Estimated by a model fitted to DFT

* zinc-blende InP [F-43m], interstitial C next to interstitial Cr: ML-HSE06 (remark: shallow levels aren't counted) transition level above valence band (+2/+1) 0.31 eV
* β-Si3N4, pair made of a Ge-on-Si substitution and a Ca-on-Si substitution (Ge_Si–Ca_Si): ML-predicted HSE06 (remark: shallow levels aren't counted) transition level above valence band (-2/-4) 5.38 eV
* GaAs, pair made of an O-on-As substitution and an O-on-As substitution (O_As–O_As): ML-predicted HSE06 binding energy (positive if they attract) (O_As(+1) + O_As(+1) → O_As–O_As(+2)) 0.16 eV
* AlN, pair made of an As-on-N substitution and an As-on-N substitution (As_N–As_N): estimated HSE06 (remark: shallow levels aren't counted) transition level below conduction band (+3/+2) 5.31 eV
* HfZrO4 [Pc], vacancy of O next to interstitial Li, an ordered alloy: surrogate HSE06 binding energy (positive if they attract) (v_O(+2) + Li_i(+1) → v_O–Li_i(+3)) 0 eV
* monoclinic ZrO2 [P21/c], pair made of a F interstitial defect and a Co interstitial defect (F_i–Co_i): ML-predicted HSE06 binding energy (positive if they attract) (Co_i(+2) + F_i(0) → Co_i–F_i(+2)) 0.75 eV
* GaN, pair made of a C interstitial defect and a P-on-N substitution (C_i–P_N): estimated HSE06 (remark: shallow levels aren't counted) transition level above valence band (+2/+1) 1.61 eV
* hafnon (HfSiO4), pair made of an Y-on-Hf substitution and a P-on-Hf substitution (Y_Hf–P_Hf): surrogate HSE06 binding energy (positive if they attract) (between neutral defects) 5.1 eV
* SiC [P63mc], In diffusing interstitially, 4H, 1- charge state: ML-predicted r²SCAN migration barrier 2.05 eV
* cubic Y2O3, pair made of a Ti-on-Y substitution and an Al-on-Y substitution (Ti_Y–Al_Y): estimated HSE06 (remark: shallow levels aren't counted) transition level above valence band (-1/-2) 5.46 eV
* W, W-vacancy-assisted migration of W-site Cd: surrogate r²SCAN migration barrier 2.09 eV
* cubic In2O3, pair made of a Sb-on-In substitution and a S-on-O substitution (Sb_In–S_O): ML-HSE06 binding energy (positive if they attract) (Fermi level at the host's own trapped hole's level) -2.95 eV
* Al2O3 [R-3c], Fe diffusing interstitially, corundum, 1+ charge state: ML-predicted r²SCAN migration barrier 2.7 eV
* InGaZnO4 [P2/m], pair made of a Zn vacancy and a Sn-on-Zn substitution (V_Zn–Sn_Zn), ordered alloy structure: ML-estimated HSE06 (remark: shallow levels aren't counted) transition level above valence band (+2/+1) 0.61 eV
* MgO [Fm-3m], Mn migration by the interstitial mechanism, rock-salt, charge 0: ML-r²SCAN migration barrier 0.39 eV
* Ge, pair made of Zn at a substitutional site and As at a substitutional site (Zn_Ge–As_Ge): surrogate HSE06 binding energy (positive if they attract) (As_Ge(+1) + Zn_Ge(-2) → As_Ge–Zn_Ge(-1)) 0.87 eV
* LaAlO3 [R-3c], Co diffusing interstitially, rhombohedral, 1+ charge state: ML-predicted r²SCAN migration barrier 2.2 eV
* Si, pair made of a Si interstitial and a Ni interstitial defect (Si_i–Ni_i): surrogate HSE06 (remark: shallow levels aren't counted) transition level above valence band (0/-1) 1.04 eV
* HfO2 [Pca21], Lu on Hf's site next to Ta on Hf's site: surrogate HSE06 (remark: shallow levels aren't counted) transition level above valence band (-1/-2) 5.35 eV
* TaN [P-6m2], Ag migration by the vacancy mechanism, WC-type, on N's site, paired with a vacancy of N: estimated r²SCAN migration barrier 4.91 eV
* rutile SnO2 [P42/mnm], interstitial Co next to interstitial Mn: ML-predicted HSE06 binding energy (positive if they attract) (Co_i(+1) + Mn_i(+2) → Co_i–Mn_i(+3)) -0.34 eV
* CoSi2 [Fm-3m], Si-vacancy-assisted migration of Si-site Lu, fluorite-type: surrogate r²SCAN migration barrier 2.28 eV
* wurtzite BeO, pair made of a Zn-on-Be substitution and an In-on-Be substitution (Zn_Be–In_Be): ML-predicted HSE06 binding energy (positive if they attract) (In_Be(+1) + Zn_Be(0) → In_Be–Zn_Be(+1)) -0.05 eV
* zinc-blende SiGe [F-43m], Al on Ge's site next to Ga on Si's site, an ordered alloy: ML-HSE06 (remark: shallow levels aren't counted) transition level above valence band (-1/-2) 0.4 eV
* zinc-blende GaP [F-43m], Si on Ga's site next to interstitial Cl: estimated HSE06 binding energy (positive if they attract) (Si_Ga(+1) + Cl_i(+1) → Si_Ga–Cl_i(+2)) -0.17 eV
* Si2N2O [Cmc21], pair made of a Li-on-Si substitution and a Ga-on-O substitution (Li_Si–Ga_O): ML-HSE06 (remark: shallow levels aren't counted) transition level above valence band (0/-1) 3.21 eV
* monoclinic Ga2O3, pair made of a C interstitial defect and a Fe-on-Ga substitution (C_i–Fe_Ga): ML-HSE06 binding energy (positive if they attract) (between neutral defects) 0.51 eV
* α-SnO [P4/nmm], Zr on Sn's site next to a vacancy of O: estimated HSE06 binding energy (positive if they attract) (Zr_Sn(0) + v_O(0) → Zr_Sn–v_O(0)) -0.11 eV
* ZnSe, Ti diffusing interstitially, 3+ charge state: surrogate HSE06 migration barrier 1.47 eV
* alpha-quartz SiO2, pair made of an O interstitial and a Cu-on-Si substitution (O_i–Cu_Si): ML-HSE06 binding energy (positive if they attract) (Cu_Si(-2) + O_i(-1) → Cu_Si–O_i(-3)) -0.28 eV
* rutile TiO2 [P42/mnm], pair made of a Mn interstitial defect and a Ga-on-O substitution (Mn_i–Ga_O): surrogate HSE06 (remark: shallow levels aren't counted) transition level above valence band (+5/+4) 1.98 eV
* BN [F-43m], pair made of a N vacancy and a Ba-on-B substitution (V_N–Ba_B): ML-estimated HSE06 (remark: shallow levels aren't counted) transition level below conduction band (0/-1) 1.12 eV